Approximate values from a learned model for known or invented materials

ML-r²SCAN with HSE06 band edges predicts that the 3C-SiC(110)–Ni5Ga3 interface (remark: this method failed a lab check) has an electron barrier of 0.7 eV.
ML-r2SCAN meta-GGA predicts that glassy Sn0.72Zn0.13Al0.1Hf0.05Ox (remark: a learned potential made the glass) has a static dielectric constant of 14.
ML-r2SCAN meta-GGA predicts that the neutral Zn vacancy (V_Zn) in Nb4PtZn2 in Cmmm, no. 65 (Zn-rich) has a formation energy of 2.4 eV.
ML-r2SCAN meta-GGA predicts that the (0001) surface plane of Y6IrO12 in R-3, no. 148 has an ionization energy of 5.8 eV.